Estimated by a model fitted to DFT

## cubic Ge (110) on top of cubic BaSnO3 (110)
ML-r²SCAN+rVV10 results
W_sep: 1.64 J/m^2

## cubic V3Si (111) on top of α-Ga (001)
ML-r²SCAN+rVV10 results
W_sep: 3.6 J/m^2